# Predictions of a model fitted to DFT for real and hypothetical materials

CrSc2O6 (space group P321, #150)
functional: ML-r2SCAN meta-GGA
bulk modulus K: 163 GPa

Ca9Ge6As8P4 (space group P1)
functional: ML-r2SCAN meta-GGA
bulk modulus K: 51.5 GPa